Surrogate-model predictions

surrogate r2SCAN+rVV10 run on tetragonal Sn(101)/rhombohedral RbLaO2(0001) (remark: this method failed a lab check: work of separation) finished: separation work = 0.29 J/m2
surrogate r2SCAN+rVV10 run on tetragonal BaSe3(100)/hexagonal BN(0001) finished: separation work = 0.23 J/m2
surrogate r2SCAN+rVV10 run on Pb(111) on WO3(001) (remark: this method failed a lab check: a work of adhesion's change between two substrates) finished: ideal work of separation (W_sep) = 0.56 J/m2
surrogate r2SCAN+rVV10 run on orthorhombic NiGe(101)/orthorhombic Ag5SbS4(010) (remark: this method failed a lab check: work of separation) finished: separation work = 1.31 J/m2